A fitted model's guesses (not calculations).

ML-r2SCAN+rVV10 run on amorphous Hf–Si–Ti–Zr–O (24.3 at.% Hf, 3.7 at.% Si, 3 at.% Ti, 2.3 at.% Zr and 66.7 at.% O) (remark: a learned potential made the glass) finished: volumetric mass density = 8.0 g/cm3
ML-r2SCAN run on CoAlB glass (atomic ratio Co:Al:B = 78:13:9) (remark: a learned potential made the glass) finished: volumetric mass density = 7.8 g/cm3
ML-r2SCAN+rVV10 run on amorphous Te54La23Ti23 oxide (remark: a learned potential made the glass) finished: volumetric mass density = 5.4 g/cm3
ML-r2SCAN+rVV10 run on amorphous GeTeS (atomic ratio Ge:Te:S = 28:50:22) (remark: a learned potential made the glass) finished: volumetric mass density = 4.7 g/cm3
ML-r2SCAN+rVV10 run on amorphous Si–Ge–P–O (16.4 at.% Si, 8.7 at.% Ge, 7.1 at.% P and 67.8 at.% O) (remark: a learned potential made the glass) finished: volumetric mass density = 2.7 g/cm3
ML-r2SCAN+rVV10 run on amorphous Al–Si–Sr–Hf–O–N (20.2 at.% Al, 10.7 at.% Si, 7 at.% Sr, 3.3 at.% Hf, 45.9 at.% O and 12.9 at.% N) (remark: a learned potential made the glass) finished: volumetric mass density = 3.8 g/cm3
ML-r2SCAN+rVV10 run on amorphous Hf–Ta–Al–Sc–O (13.2 at.% Hf, 8.5 at.% Ta, 8.1 at.% Al, 4.1 at.% Sc and 66 at.% O) (remark: a learned potential made the glass) finished: volumetric mass density = 7.3 g/cm3
ML-r2SCAN run on amorphous Hf80Ba13Ge7 (remark: a learned potential made the glass) finished: volumetric mass density = 11.2 g/cm3
ML-r2SCAN+rVV10 run on amorphous Al–Zr–Hf–Ba–O (13.2 at.% Al, 12.9 at.% Zr, 7 at.% Hf, 3.7 at.% Ba and 63.2 at.% O) (remark: a learned potential made the glass) finished: volumetric mass density = 5.6 g/cm3
ML-r2SCAN+rVV10 run on amorphous GaGeSiSe (atomic ratio Ga:Ge:Si:Se = 21:21:31:27) (remark: a learned potential made the glass) finished: volumetric mass density = 4.3 g/cm3
ML-r2SCAN+rVV10 run on amorphous B–Ti–O (29 at.% B, 9.2 at.% Ti and 61.8 at.% O) (remark: a learned potential made the glass) finished: volumetric mass density = 2.4 g/cm3
ML-r2SCAN+rVV10 run on amorphous La–Si–Al–O–N (23.2 at.% La, 11.4 at.% Si, 7.6 at.% Al, 35.9 at.% O and 22 at.% N) (remark: a learned potential made the glass) finished: volumetric mass density = 5.2 g/cm3
ML-r2SCAN+rVV10 run on amorphous Zr49Al26Fe19Lu6 oxide (remark: a learned potential made the glass) finished: volumetric mass density = 5.2 g/cm3
ML-r2SCAN+rVV10 run on amorphous Zr60Hf23Si9La8 oxide (remark: a learned potential made the glass) finished: volumetric mass density = 6.2 g/cm3
ML-r2SCAN+rVV10 run on amorphous In53Zn41Sn6 oxide (remark: a learned potential made the glass) finished: volumetric mass density = 6.5 g/cm3
ML-r2SCAN+rVV10 run on amorphous Si–In–Ti–O (19.3 at.% Si, 10.5 at.% In, 5.3 at.% Ti and 64.9 at.% O) (remark: a learned potential made the glass) finished: volumetric mass density = 3.7 g/cm3
ML-r2SCAN+rVV10 run on amorphous Ga14Sb6Se80 (remark: a learned potential made the glass) finished: volumetric mass density = 4.6 g/cm3
ML-r2SCAN+rVV10 run on amorphous GeSiTeS (atomic ratio Ge:Si:Te:S = 24:17:51:8) (remark: a learned potential made the glass) finished: volumetric mass density = 4.6 g/cm3
ML-r2SCAN+rVV10 run on amorphous Si–K–Y–O (23.2 at.% Si, 11.6 at.% K, 5.2 at.% Y and 60 at.% O) (remark: a learned potential made the glass) finished: volumetric mass density = 2.7 g/cm3
ML-r2SCAN run on CoTaSi glass (atomic ratio Co:Ta:Si = 72:24:4) (remark: a learned potential made the glass) finished: volumetric mass density = 11.6 g/cm3
ML-r2SCAN run on FeCoP glass (atomic ratio Fe:Co:P = 66:18:16) (remark: a learned potential made the glass) finished: volumetric mass density = 7.4 g/cm3
ML-r2SCAN+rVV10 run on amorphous AsSeS (atomic ratio As:Se:S = 7:48:45) (remark: a learned potential made the glass) finished: volumetric mass density = 3.3 g/cm3
ML-r2SCAN+rVV10 run on amorphous Hf–Si–Ba–O (13.9 at.% Hf, 13.1 at.% Si, 9.5 at.% Ba and 63.5 at.% O) (remark: a learned potential made the glass) finished: volumetric mass density = 5.7 g/cm3
ML-r2SCAN+rVV10 run on amorphous Si–Ba–O–N (30.6 at.% Si, 11.3 at.% Ba, 29 at.% O and 29 at.% N) (remark: a learned potential made the glass) finished: volumetric mass density = 3.7 g/cm3